Surrogate-model predictions

Formula	Method	Work per unit area to separate the interface into two free surfaces [J m⁻²]
P-4m2 AlInAs2(100) [zincblende (110)] on I-42d CuInSe2(101)	ML-r2SCAN+rVV10	0.8